Learned estimates of DFT results for real and hypothetical materials (not simulated directly)

ML-r2SCAN predicts that FeGe on CdZnTe2(110) has an interface energy per unit area of 1.51 J m-2.
ML-r2SCAN gives the HfOs/β-Ga2O3(001) contact an interface energy per unit area of -1.11 J m-2.
ML-r2SCAN predicts that the PtZn/ZnO(0001) contact has an interface energy per unit area of 1.29 J m-2.
ML-r2SCAN predicts that WRh3 on 4H-SiC(0001) has an interface energy per unit area of 0.41 J m-2.
ML-r2SCAN gives ScRh3 on GaSb(001) an interface energy per unit area of -0.05 J m-2.
ML-r2SCAN gives the Ni3Sn4/Cd2SeTe(110) contact an interface energy per unit area of 0.78 J m-2.
ML-r2SCAN predicts that the PdBi2/4H-SiC(000-1) contact has an interface energy per unit area of 1.37 J m-2.
ML-r2SCAN predicts that the HfPt3/AlN(0001) contact has an interface energy per unit area of 2.15 J m-2.
ML-r2SCAN gives the Er2Pt/Si(111) contact an interface energy per unit area of -0.01 J m-2.
ML-r2SCAN gives the PtIn2/ZnO(0001) contact an interface energy per unit area of 1.24 J m-2.
ML-r2SCAN predicts that the Yb3Ge5/GaN(10-10) contact has an interface energy per unit area of 1.17 J m-2.
ML-r2SCAN gives VGe2 on 4H-SiC(0001) an interface energy per unit area of 2.02 J m-2.
ML-r2SCAN gives the BaGe6/ZnTe(001) contact an interface energy per unit area of -0.68 J m-2.
ML-r2SCAN gives La on GaN(10-10) an interface energy per unit area of -1.25 J m-2.
ML-r2SCAN gives the LaPd3/c-BN(110) contact an interface energy per unit area of 3.26 J m-2.
ML-r2SCAN predicts that AuPb2 on BP(110) has an interface energy per unit area of 1.68 J m-2.
ML-r2SCAN predicts that PdCu3 on CdZnTe2(001) has an interface energy per unit area of 0.79 J m-2.
ML-r2SCAN gives the Ti2Ga/O-terminated diamond(001) contact an interface energy per unit area of -5.18 J m-2.
ML-r2SCAN predicts that the Sc2Sb/CdZnTe2(001) contact has an interface energy per unit area of -0.51 J m-2.
ML-r2SCAN predicts that the Sc5Si3/Si(001) contact, with Zn segregation has an interface energy per unit area of 0.72 J m-2.
ML-r2SCAN predicts that Hf2Ga on H-terminated diamond(111) has an interface energy per unit area of 0.72 J m-2.
ML-r2SCAN predicts that the ZrC/diamond(110) contact has an interface energy per unit area of 4.44 J m-2.
ML-r2SCAN predicts that the Ti2AlN/InGaP2(110) contact has an interface energy per unit area of -0.57 J m-2.
ML-r2SCAN predicts that the NiAl/InP(110) contact has an interface energy per unit area of 1.23 J m-2.
ML-r2SCAN predicts that the Ti2N/AlN(10-10) contact has an interface energy per unit area of 1.56 J m-2.
ML-r2SCAN gives the Mo/AlSb(110) contact an interface energy per unit area of 1.18 J m-2.
ML-r2SCAN predicts that the YIn3/ZnSe(001) contact has an interface energy per unit area of -0.48 J m-2.
ML-r2SCAN gives the Zr3Si2/AlGaSb2(001) contact an interface energy per unit area of 0.57 J m-2.
ML-r2SCAN gives the LuB2/O-terminated diamond(001) contact an interface energy per unit area of -4.73 J m-2.
ML-r2SCAN gives the Gd3Si5/Ge(111) contact an interface energy per unit area of -0.25 J m-2.
ML-r2SCAN predicts that the Mo3S4/InAlP2(110) contact has an interface energy per unit area of 0.69 J m-2.
ML-r2SCAN predicts that the HfGe/BAs(001) contact has an interface energy per unit area of 0.88 J m-2.